Properties predicted by machine learning for possibly hypothetical materials (not simulated directly).

AlSiCN (Pmn21), interstitial Mg; an ML model of the study of a defect (r2SCAN, against HSE06's band edges, with one trapped carrier's self-interaction removed) (remark: further charges may be stable); defect formation energy E_f (EF at midgap, most favorable chemical potentials) 4.92 eV
orthorhombic SrBi₂Ta₂O₉(110) on rhombohedral Bi₂Te₂Se(0001); ML-r2SCAN+rVV10 (remark: this method failed a lab check); ideal work of separation 0.28 J m⁻²